tetragonal CoNb₂O₆ (cobalt niobium oxide) [P4₂/nmc, No. 137] / ML-r²SCAN (remark: without LO-TO splitting) / ω_max(Γ): 863 cm^-1
orthorhombic Mg₇Al₄ZnGe₃Rh₃ [Pmmm, No. 47] / ML-r²SCAN / ρ(300 K): 20.3 micro-ohm cm
cubic Cu₃TaS₄(110) on top of tetragonal KInTe₂(100), lattice match 2 / ML-r2SCAN+rVV10 with HSE06 band edges / valence-band offset (Cu₃TaS₄ minus KInTe₂): 0.20 eV
monoclinic Li₃Mg₂UO₆ (lithium magnesium uranium oxide) [C2/m, No. 12] / ML-r2SCAN+U / hole effective mass m_p*: 41 m_e
triclinic HgGa₂SeS₃ [P1, No. 1], antisite S on the Hg sublattice, at the allowed chemical potentials that minimize its formation energy / ML-r2SCAN+rVV10 with HSE06 band edges (remark: further charges may be stable) / energy of defect formation with the Fermi level at the gap centre: 1.80 eV
amorphous silicon barium zirconium oxynitride (Si₀.₅₃Ba₀.₂₈Zr₀.₁₉O₁.₅₂₂N₀.₁₃₂) / ML-r2SCAN with HSE06's shift (remark: a learned potential made the glass; this method failed a lab check) / estimated band gap energy by the Tauc method: 4.96 eV
In₀.₆₈₇₅Ga₀.₃₁₂₅As₀.₇₅P₀.₂₅/Al₀.₆₈₇₅Ga₀.₃₁₂₅As₀.₆₈₇₅Sb₀.₃₁₂₅ heterojunction, coherently strained to (001)-oriented In₀.₂₅Al₀.₇₅As / ML-HSE06 + spin-orbit coupling (remark: this method failed a lab check) / conduction-band offset (Al₀.₆₈₇₅Ga₀.₃₁₂₅As₀.₆₈₇₅Sb₀.₃₁₂₅ minus In₀.₆₈₇₅Ga₀.₃₁₂₅As₀.₇₅P₀.₂₅): 0.86 eV
a-Si₀.₃₇Ge₀.₃₃As₀.₃ / ML-r2SCAN+rVV10 (remark: a learned potential made the glass) / volumetric mass density: 4.38 g/cc